About these data: all values are estimated by a machine-learned model of the named method and are neither calculated nor measured. Some random noise has been added.

Property: interface segregation energy (referenced to the dopant inside the semiconductor, negative if the best interface site attracts it); system: the Mg_Si substitutional defect at the Si(001) face beneath a layer of PtSn2 (remark: an idealized interface); ML-predicted r2SCAN meta-GGA value: -3.3 eV.
If ML-predicted r2SCAN meta-GGA is used for the ZrGe (FeB type)/Ge(110) heterointerface hosting interstitial Fe (remark: an idealized interface), the resulting bulk-to-interface segregation energy is -2.3 eV.
Estimated bulk-to-interface segregation energy for S on a host lattice site in the interfacial region of NiGe/SiGe(110) (remark: an idealized interface) (ML-predicted r2SCAN meta-GGA): -2.25 eV.
The ML-predicted r2SCAN meta-GGA number for the interface segregation energy (referenced to the dopant inside the semiconductor, negative if the best interface site attracts it) of substitutional S at the plane of contact between Cr3Si and Si(001) (remark: an idealized interface) is -2.28 eV.
The ML-predicted r2SCAN meta-GGA dopant segregation energy for an interstitial Na atom located at the Ge(110)/Lu3Si5 boundary (remark: an idealized interface) is -0.74 eV.
What does ML-predicted r2SCAN meta-GGA give for the segregation energy (best interface site versus semiconductor bulk, negative values favour pile-up) of a single Ru interstitial at the a-Al2O3/Si(001) interface (remark: an idealized interface; a learned potential made the glass)? -0.1 eV.
Within the ML-predicted r2SCAN meta-GGA approximation, the dopant segregation energy (best interface site relative to the semiconductor interior, negative if the interface is preferred) for the Na_i defect at the BaGe6 (relaxed from COD 4341768)/Si(001) interface (remark: an idealized interface) takes the value about -2.41 eV.
Applied to Te substituting for Ge at the Pt2Ge (Fe2P type)/Ge(111) interface (remark: an idealized interface), ML-predicted r2SCAN meta-GGA gives the best-site segregation energy (interface minus semiconductor interior) as -1.9 eV.
The ML-predicted r2SCAN meta-GGA functional places the best-site segregation energy (interface minus semiconductor interior) for C at an interstitial site at the buried interface of La5Si3-covered Si(001) (remark: an idealized interface) at -2.7 eV.
Entry for interstitial W at the junction of Ta2Si (CuAl2 type) and SiGe(001) (remark: an idealized interface): ML-predicted r2SCAN meta-GGA segregation energy (dopant energy at the best interface site minus that inside the semiconductor) = -2.70 eV.
According to ML-predicted r2SCAN meta-GGA, the interface segregation energy (lowest-energy interface site minus semiconductor bulk site) for the Zn_i defect in the interfacial region of Mo3Si (A15)/Ge(110) (remark: an idealized interface) equals about -2.14 eV.
